{"compound": "cubic Ca1 Mn5 O8", "space_group": "F4̄3m", "method": "ML-r2SCAN+U", "Debye temperature θD [K]": 437}
{"compound": "InBr3", "space_group": "R-3c", "method": "ML-r²SCAN", "Debye temperature θD [K]": 156}
{"compound": "monoclinic La3 Se6 Y1", "space_group": "P2₁/c", "method": "ML-r2SCAN+rVV10", "Debye temperature θD [K]": 224}
{"compound": "Hf7Mn2SiH14O25", "space_group": "P-1", "method": "ML-r²SCAN", "Debye temperature θD [K]": 445}
{"compound": "La3Sc2AlO9", "space_group": "P21/c", "method": "ML-r2SCAN+U", "Debye temperature θD [K]": 549}
{"compound": "monoclinic Ca1 Ir3 Li6 Y2", "space_group": "Pm", "method": "ML-r²SCAN", "Debye temperature θD [K]": 253}
{"compound": "orthorhombic Co1 Pr1 Y2", "space_group": "Cmcm", "method": "ML-r²SCAN", "Debye temperature θD [K]": 209}
{"compound": "tetragonal Ca3 In4 Ni4 Se3", "space_group": "I4/mmm", "method": "ML-r²SCAN", "Debye temperature θD [K]": 271}
{"compound": "tetragonal Ga1 Ni9 Sb2", "space_group": "P4/mmm", "method": "ML-r2SCAN+rVV10", "Debye temperature θD [K]": 442}
{"compound": "monoclinic Mn1 Se4 V1", "space_group": "C2/m", "method": "ML-r2SCAN+rVV10", "Debye temperature θD [K]": 233}
{"compound": "Ca5PtS8", "space_group": "F-43m", "method": "ML-r²SCAN", "Debye temperature θD [K]": 227}
{"compound": "PrCuGa3", "space_group": "I4mm", "method": "ML-r²SCAN", "Debye temperature θD [K]": 323}
{"compound": "tetragonal As4 Ba2 Be1 Cu4 Zn3", "space_group": "I4/mmm", "method": "ML-r²SCAN", "Debye temperature θD [K]": 284}
{"compound": "hexagonal Al6 Cl1 F7 Sc2 Sr4", "space_group": "P6̄", "method": "ML-r²SCAN", "Debye temperature θD [K]": 369}
{"compound": "La4Np4Si2BiSbSe4", "space_group": "P2/m", "method": "ML-r2SCAN+rVV10", "Debye temperature θD [K]": 237}
{"compound": "monoclinic Ca2 In2 Pt1", "space_group": "C2/m", "method": "ML-r²SCAN", "Debye temperature θD [K]": 192}